These calculated values have been blurred a little, so none is exact

hexagonal GaN, Sn on Ga's site next to interstitial F
functional: approximate HSE06
remark: F_i can rearrange into a lower defect
binding energy of the complex formed via Sn_Ga(+1) + F_i(-1) → Sn_Ga–F_i(0): 0.51 eV

4H-SiC, interstitial O beside an As_Si substitution
functional: approximate HSE06
binding energy (positive if they attract) (As_Si(+1) + O_i(0) → As_Si–O_i(+1)): -0.16 eV